Neural-network predictions for real and hypothetical materials.

When KIn3(SO4)2(OH)6 (R-3m) is calculated with ML-r2SCAN meta-GGA, the intensity of the strongest IR band is 4009 km/mol.
When CsLaBiAsO6 (Pmm2, No. 25) is calculated with ML-r2SCAN meta-GGA, the intensity of the strongest IR band is 1320 km/mol.